Estimates for ideal, clean interfaces

[ML-r²SCAN+rVV10] Fd-3m La2Zr2O7 (110)/F-43m ErNiSb (110) junction: interface separation energy = 0.96 J/m^2
[ML-r²SCAN+rVV10] Pnma ZrPtGe (001)/P6_3/mmc WSe2 (0001) junction (remark: this method failed a lab check: work of separation): interface separation energy = 0.64 J/m^2
[ML-r²SCAN+rVV10] Cmcm Zr3AlN(021) on P6/mmm HfB2(10-11): interface separation energy = 4.03 J/m^2
[ML-r²SCAN+rVV10] P-31m Li2ZrF6 (10-11)/P6_3mc AlN (10-10) junction: interface separation energy = 1.08 J/m^2
[ML-r²SCAN+rVV10] P-3m1 La2O2S(01-11) on P63/mmc BaAgP(10-10): interface separation energy = 0.55 J/m^2
[ML-r²SCAN+rVV10] I-4 ZnIn2Te4 (100)/F-43m CdSe (110) junction: interface separation energy = 0.24 J/m^2
[ML-r²SCAN+rVV10] Pm-3m SrTiO3 (100)/P-3m1 AgScSe2 (10-14) junction: interface separation energy = 0.98 J/m^2
[ML-r²SCAN+rVV10] Pmmn Cu3Al (100)/P6_3/mmc Be (0001) junction: interface separation energy = 2.99 J/m^2
[ML-r²SCAN+rVV10] P4_2/nmc HfO2 (100)/Fd-3m Ca2Ta2O7 (110) junction: interface separation energy = 1.88 J/m^2
[ML-r²SCAN+rVV10] Pm-3m CoAl(110) on P63/mmc MgMoN2(0001) (remark: this method failed a lab check: work of separation): interface separation energy = 2.06 J/m^2
[ML-r²SCAN+rVV10] CuPd (110)/baddeleyite-structured HfO2 (111) (remark: this method failed a lab check: a work of adhesion's change between two substrates): work of interfacial separation per unit area = 1.21 J/m^2
[ML-r²SCAN+rVV10] P4/nmm InBi (001)/Fm-3m Cs2PtCl6 (110) junction (remark: this method failed a lab check: work of separation): interface separation energy = 0.24 J/m^2
[ML-r²SCAN+rVV10] P6/mmm YCu5 (11-21)/I4/mmm NbGa3 (101) junction: interface separation energy = 2.94 J/m^2
[ML-r²SCAN+rVV10] Fm-3m Ir2P (110)/Pm-3m TmIn3 (100) junction: interface separation energy = 3.06 J/m^2
[ML-r²SCAN+rVV10] P-31m CdAs2O6 (10-10)/I4/mmm SrO2 (001) junction: interface separation energy = 0.92 J/m^2
[ML-r²SCAN+rVV10] Fm-3m LaSb (100)/P4/mmm TiAl (001) junction: interface separation energy = 2.32 J/m^2